These calculated values have been blurred a little, so none is exact

| Compound | Space group | System | Functional | Remark | Result |
|---|---|---|---|---|---|
| silicon | - | nearest-neighbor pair of a C_i interstitial and substitutional N on the Si sublattice | approximate HSE06 | - | transition level below conduction band (+1/0) 0.51 eV |
| wurtzite GaN | - | nearest-neighbour configuration of Al at a site normally held by Ga and an extra Ga atom between lattice sites | approximate HSE06 | the host may rearrange around Al_Ga–Ga_i(+1) | binding energy (positive if they attract) (Al_Ga(0) + Ga_i(+1) → Al_Ga–Ga_i(+1)) -0.05 eV |
| wurtzite AlN | - | C on N's site next to Zr on Al's site | approximate HSE06 | - | charge-neutral pair binding energy 3.85 eV |
| monoclinic HfO2 | - | complex of an Al atom occupying a Hf site and Nb on the Hf site | approximate HSE06 | - | 0/-1 thermodynamic level (from VBM) 3.92 eV |
| ZrO2 | - | S_O–V_O pair with charge 0, monoclinic | approximate r2SCAN | In HSE06, in the smaller cell, the end of a hop relaxed to below the form that HSE06's barrier counts from, so that barrier may be too low by about 0.1 eV | activation energy for migration (along [0 1 0]) 2.35 eV |
| α-Al2O3 | R-3c | nearest-neighbor pair of Y in place of one Al atom and substitutional Cl on the O sublattice | approximate HSE06 | - | binding energy of the +1 complex 0.61 eV |
| 4H-silicon carbide | - | Cl-for-C substitution complexed with a vanadium-for-Si substitution | approximate hybrid DFT (HSE06) | - | pairing energy ((Cl(C)–vanadium(Si)) (q = +3) formed from Cl(C) (q = +3) + vanadium(Si) (q = 0), > 0 is attractive) 0.95 eV |
| quartz (SiO2) | P3221 | nearest-neighbor pair of B on the Si site and As at a Si site | approximate HSE06 | - | ε(+1/0) − E_V 0.22 eV |